# A fitted model's guesses (not first-principles results)

CaGa2O4 [#227]
functional: ML-DD-r²SCANH with spin-orbit coupling
offset of the lowest direct gap above the band gap computed with DD-r²SCANH: 0.155 eV

Mg4Hg2Se3S3 [#15]
functional: ML-DD-r²SCANH with spin-orbit coupling
offset of the lowest direct gap above the band gap computed with DD-r²SCANH: 0.005 eV

Mg2SnSiAs4 [#82]
functional: ML-DD-r²SCANH with spin-orbit coupling
offset of the lowest direct gap above the band gap computed with DD-r²SCANH: 0.002 eV

TlGeNbO5 [#33]
functional: ML-DD-r²SCANH with spin-orbit coupling
offset of the lowest direct gap above the band gap computed with DD-r²SCANH: 0.029 eV

MgIn2SiN4 [Pmn21]
functional: ML-DD-r²SCANH with spin-orbit coupling
offset of the lowest direct gap above the band gap computed with DD-r²SCANH: 0.043 eV

Rb7TmPb3F16 [#25]
functional: ML-DD-r²SCANH
remark: 4f levels left out
offset of the lowest direct gap above the band gap computed with DD-r²SCANH: 0.033 eV

RbTbF4 [#156]
functional: ML-DD-r²SCANH
remark: 4f levels left out
offset of the lowest direct gap above the band gap computed with DD-r²SCANH: 0.015 eV

Cs2S [#225]
functional: ML-DD-r²SCANH
offset of the lowest direct gap above the band gap computed with DD-r²SCANH: 0.163 eV

K2HgF4 [P-6]
functional: ML-DD-r²SCANH with spin-orbit coupling
offset of the lowest direct gap above the band gap computed with DD-r²SCANH: 0.245 eV

LuCeO3F [#166]
functional: ML-DD-r²SCANH with spin-orbit coupling
offset of the lowest direct gap above the band gap computed with DD-r²SCANH: 0.037 eV

Al2GeSe4 [#5]
functional: ML-DD-r²SCANH with spin-orbit coupling
offset of the lowest direct gap above the band gap computed with DD-r²SCANH: 0.386 eV

Zn5InGaO8 [#11]
functional: ML-DD-r²SCANH with spin-orbit coupling
offset of the lowest direct gap above the band gap computed with DD-r²SCANH: 0.005 eV

La3YTa3NbO16 [P1]
functional: ML-DD-r²SCANH with spin-orbit coupling
offset of the lowest direct gap above the band gap computed with DD-r²SCANH: 0.056 eV

MnTeO4 [#33]
functional: ML-DD-r²SCANH with spin-orbit coupling
offset of the lowest direct gap above the band gap computed with DD-r²SCANH: 0.032 eV

NaBiO2 [#15]
functional: ML-DD-r²SCANH with spin-orbit coupling
offset of the lowest direct gap above the band gap computed with DD-r²SCANH: 0.009 eV

CsNaO [R-3m]
functional: ML-DD-r²SCANH with spin-orbit coupling
offset of the lowest direct gap above the band gap computed with DD-r²SCANH: 0.043 eV